A fitted model's guesses for possibly hypothetical materials.

With ML-r2SCAN + SOC, we obtain for Fr₄BH₆NF₄ in C222 a r2SCAN-calculated gap including spin-orbit effects of 4.4 eV.
Calculations on C₆H₂KN₃O₇ in P2₁/m with ML-r2SCAN + SOC yield a r2SCAN-calculated gap including spin-orbit effects of 1.9 eV.
Calculations on Cs₂KAu₃Bi₂ in R3̄m with ML-r2SCAN + SOC yield a r2SCAN-calculated gap including spin-orbit effects of 1.1 eV.
Calculations on Rb2KAuO2 in Pnnm with ML-r2SCAN + SOC yield a r2SCAN-calculated gap including spin-orbit effects of 2.2 eV.
Calculations on Fr₂Cs₂ZnP₂ in P2₁/m with ML-r2SCAN + SOC yield a r2SCAN-calculated gap including spin-orbit effects of 1.0 eV.
Calculations on Ba₉Mn₆Ga₅P₁₅ in I4₁/a with ML-r2SCAN + SOC yield a r2SCAN-calculated gap including spin-orbit effects of 0.7 eV.
With ML-r2SCAN + SOC, we obtain for Na₁₁Mg₃H₁₇ in P1̄ a r2SCAN-calculated gap including spin-orbit effects of 4.0 eV.
Calculations on C12H19BiCl2O2 in P-1 with ML-r2SCAN + SOC yield a r2SCAN-calculated gap including spin-orbit effects of 3.5 eV.
Calculations on CsK2As2PO9 in Imm2 with ML-r2SCAN + SOC yield a r2SCAN-calculated gap including spin-orbit effects of 4.3 eV.
Calculations on Cs₂LiAg₃F₁₂ in P1̄ with ML-r2SCAN + SOC yield a r2SCAN-calculated gap including spin-orbit effects of 1.7 eV.
Calculations on Sr3La4Mg2H25Au3 in P63mc with ML-r2SCAN + SOC yield a r2SCAN-calculated gap including spin-orbit effects of 2.0 eV.
Calculations on SrGaAs in Cm with ML-r2SCAN + SOC yield a r2SCAN-calculated gap including spin-orbit effects of 0.3 eV.
Calculations on Pb4MgSeS4 in I4/m with ML-r2SCAN + SOC yield a r2SCAN-calculated gap including spin-orbit effects of 0.8 eV.
Calculations on LiAgSiF₆ in P3̄1c with ML-r2SCAN + SOC yield a r2SCAN-calculated gap including spin-orbit effects of 3.7 eV.
With ML-r2SCAN + SOC, we obtain for LaNb₃Ga₂HgS₁₀ in P2₁ a r2SCAN-calculated gap including spin-orbit effects of 0.6 eV.
With ML-r2SCAN + SOC, we obtain for CsSbO₃ in Pn3̄ a r2SCAN-calculated gap including spin-orbit effects of 2.6 eV.
With ML-r2SCAN + SOC, we obtain for Cd3PI2F in P21/m a r2SCAN-calculated gap including spin-orbit effects of 1.7 eV.
Calculations on SrAlIO₆ in P3̄1c with ML-r2SCAN + SOC yield a r2SCAN-calculated gap including spin-orbit effects of 3.8 eV.
With ML-r2SCAN + SOC, we obtain for NH₄Li(H₂AsO₄)₂ in P2₁/c a r2SCAN-calculated gap including spin-orbit effects of 5.0 eV.
With ML-r2SCAN + SOC, we obtain for Cs₂NaAmBr₆ in Fm3̄m a r2SCAN-calculated gap including spin-orbit effects of 0.6 eV.
With ML-r2SCAN + SOC, we obtain for C15H8P2OS in P21 a r2SCAN-calculated gap including spin-orbit effects of 2.7 eV.
Calculations on Cs2RbSbCl6 in Fm-3m with ML-r2SCAN + SOC yield a r2SCAN-calculated gap including spin-orbit effects of 3.4 eV.
Calculations on K₃NbO₂S₂ in Fmm2 with ML-r2SCAN + SOC yield a r2SCAN-calculated gap including spin-orbit effects of 3.4 eV.
Calculations on Rb₂Zr₃OF₁₂ in R3̄m with ML-r2SCAN + SOC yield a r2SCAN-calculated gap including spin-orbit effects of 6.3 eV.